Crystal & Symmetry & Functional & Isotropic average of the lattice thermal conductivity tensor at 300 K without isotopic disorder (phonon Boltzmann equation, r2SCAN meta-GGA) [W/m·K] \\
\hline
orthorhombic titanium tin oxide TiSnO$_4$ & Cmmm & ML-r2SCAN meta-GGA & 18 \\
monoclinic indium bismuth selenide InBiSe$_2$ & Cm & ML-r²SCAN+rVV10 & 1.0 \\